{"formula": "Na4Pd2O", "sg": "I4/mmm, #139", "xc": "ML-r2SCAN", "E_form [eV atom⁻¹]": -0.5}
{"formula": "LaIrGe2", "sg": "Immm, #71", "xc": "ML-r2SCAN", "E_form [eV atom⁻¹]": -0.9}